Machine-learning estimates, not calculations

formula, theory, remark, result
film of MAX-phase Ti₂AlN (0001) on hexagonal C (0001), ML-r²SCAN+rVV10, -, separation work 2.01 J/m²
Mo (110) coating on Ti-terminated Ti₂SC (0001), ML-r²SCAN+rVV10, "this method has passed no lab check, and failed one on pairs that react", ideal work of separation (W_sep) 4.63 J/m²
film of fcc Ag (110) on orthorhombic Ge₂ON₂ (110), ML-r²SCAN+rVV10, this method failed a lab check: work of separation, separation work 1.38 J/m²
film of orthorhombic Ru₂Si (010) on bcc Cs (110), ML-r²SCAN+rVV10, -, separation work 1.17 J/m²
Pm-3m HoTl(100) on P-3m1 HfSe2(0001), ML-r²SCAN+rVV10, this method failed a lab check: work of separation, separation work 1.69 J/m²
film of tetragonal Ta₂B (001) on tetragonal Cs₂HgO₂ (101), ML-r²SCAN+rVV10, this method failed a lab check: work of separation, separation work 0.59 J/m²
Fm-3m YSb(100) on R-3m AgScO2(01-12), ML-r²SCAN+rVV10, this method failed a lab check: work of separation, separation work 1.15 J/m²
CuZn (110) coating on NbSi₂ (112̄1), ML-r²SCAN+rVV10, "this method has passed no lab check, and failed one on pairs that react", ideal work of separation (W_sep) 2.81 J/m²
Pd(111) on SiO2(100) (rutile structure), ML-r²SCAN+rVV10, this method failed a lab check: a work of adhesion's change between two substrates, ideal work of separation (W_sep) 0.5 J/m²
Fd-3m LaRh2(111) on Pnnm OsAs2(010), ML-r²SCAN+rVV10, this method failed a lab check: work of separation, separation work 2.54 J/m²
film of tetragonal CuAu (110) on fcc Ni (110), ML-r²SCAN+rVV10, -, separation work 3.29 J/m²
film of C15 PrMg₂ (100) on rhombohedral Ti₈C₅ (011̄2), ML-r²SCAN+rVV10, -, separation work 2.29 J/m²
film of cubic Laves phase PrPt₂ (110) on α-SnWO₄ (010), ML-r²SCAN+rVV10, this method failed a lab check: work of separation, separation work 1.96 J/m²
film of orthorhombic GeS (100) on cubic MnS (100), ML-r²SCAN+rVV10, -, separation work 0.49 J/m²
film of hexagonal Ti (0001) on CsCl-type TlCl (110), ML-r²SCAN+rVV10, this method failed a lab check: work of separation, separation work 1.65 J/m²
P63/mmc Hf(10-10) on P4132 Ta3Al2C(100), ML-r²SCAN+rVV10, -, separation work 4.79 J/m²
film of trigonal Pd₃P₂S₈ (0001) on rhombohedral InSe (0001), ML-r²SCAN+rVV10, -, separation work 0.13 J/m²
film of cubic ZrRu (100) on cubic NaBr (100), ML-r²SCAN+rVV10, this method failed a lab check: work of separation, separation work 0.81 J/m²
film of cubic LuMg (110) on cubic Mg₂Sn (110), ML-r²SCAN+rVV10, this method failed a lab check: work of separation, separation work 1.65 J/m²
film of cubic Ta₃Al₂C (100) on bcc Mo (100), ML-r²SCAN+rVV10, -, separation work 5.93 J/m²
film of fcc Co (100) on tetragonal LuPO₄ (110), ML-r²SCAN+rVV10, this method failed a lab check: work of separation, separation work 0.77 J/m²
film of trigonal ZrTe₂ (0001) on hexagonal LiPd (101̄0), ML-r²SCAN+rVV10, -, separation work 1.41 J/m²
film of hexagonal V₂AlC (0001) on trigonal GeO₂ (011̄1), ML-r²SCAN+rVV10, this method failed a lab check: work of separation, separation work 3.75 J/m²
film of tetragonal Ta₂Si (101) on tetragonal CuGaS₂ (101), ML-r²SCAN+rVV10, this method failed a lab check: work of separation, separation work 2.01 J/m²
P-6m2 MoP(10-10) on Pnma PbBr2(001), ML-r²SCAN+rVV10, this method failed a lab check: work of separation, separation work 0.45 J/m²
film of monoclinic NbAs₂ (101̄) on triclinic Ca₂V₂O₇ (001), ML-r²SCAN+rVV10, this method failed a lab check: work of separation, separation work 0.45 J/m²
film of cubic LiZn (110) on cubic SrCl₂ (111), ML-r²SCAN+rVV10, this method failed a lab check: work of separation, separation work 0.34 J/m²
film of cubic Ir (111) on pyrite-type RuTe₂ (111), ML-r²SCAN+rVV10, this method failed a lab check: work of separation, separation work 2.54 J/m²
R-3 CrBr3(0001) on I-4 InPS4(100), ML-r²SCAN+rVV10, -, separation work 0.17 J/m²
film of orthorhombic BaZnF₄ (010) on orthorhombic CaZrO₃ (010), ML-r²SCAN+rVV10, -, separation work 0.83 J/m²
film of Ruddlesden-Popper Ba₂ZrS₄ (001) on trirutile Bi₂MgO₆ (100), ML-r²SCAN+rVV10, -, separation work 1.68 J/m²
film of bcc Li (110) on D022 NbGa₃ (112), ML-r²SCAN+rVV10, -, separation work 1.9 J/m²